| compound | symmetry | method | mean sound speed [km/s] |
|---|---|---|---|
| monoclinic Ca₁₀La₃Y₂Ti₂₀ | P2/m | ML-r²SCAN | 2.81 |
| orthorhombic AlVO₄ | Imma | ML-r²SCAN | 5.43 |
| triclinic CaLaCu₅Ga₂ | P1 | ML-r²SCAN | 2.33 |
| tetragonal BaAu₂GaSn | P4/nmm | ML-r²SCAN | 1.70 |
| tetragonal Mn₅Al₄Rh | P4/mmm | ML-r²SCAN | 3.85 |
| tetragonal Ta₅Mn₄S₄ | I4/m | ML-r²SCAN | 2.90 |
| tetragonal Sb₂AuGa | P4/mmm | ML-r²SCAN | 1.72 |
| NaPtGa2 | R-3m | ML-r²SCAN | 2.05 |
| orthorhombic Bi₃RhO | Cmcm | ML-r²SCAN | 1.45 |
| La3ScGeSbC2 | Amm2 | ML-r²SCAN | 2.83 |
| tetragonal BaSrGeO₄ | I4mm | ML-r²SCAN | 3.58 |
| orthorhombic MgGe₂Se₅ | Cmcm | ML-r²SCAN+rVV10 | 1.86 |
| tetragonal Cu₃Ag₄Zn | I4/mmm | ML-r²SCAN | 2.01 |
| monoclinic CsTa₃SnSb₂ | C2/m | ML-r²SCAN+rVV10 | 1.81 |
| Ca5S4O | Immm | ML-r²SCAN+rVV10 | 4.59 |
| orthorhombic ScZnInP | Pmmm | ML-r²SCAN | 2.81 |
| Pb12H8N2NaO8P | P-1 | ML-r²SCAN+rVV10 | 1.38 |
| orthorhombic Mg₆ThO₈ | Imm2 | ML-r²SCAN+U | 4.45 |
| monoclinic K₂Hf₄Ta₂N₉ | C2/m | ML-r²SCAN+rVV10 | 3.24 |
| orthorhombic Sc₄Tl₉Cr₂Sb₃Se₁₈ | Cmme | ML-r²SCAN | 1.89 |
| orthorhombic Li₂TiCl₄ | Pbam | ML-r²SCAN+U | 2.74 |
| tetragonal Ca₃La₂InSi₂ | I4/mcm | ML-r²SCAN | 2.91 |
| monoclinic Pd₇Pt₃ | C2/m | ML-r²SCAN | 2.29 |
| cubic HgIn | Pm-3m | ML-r²SCAN | 1.090 |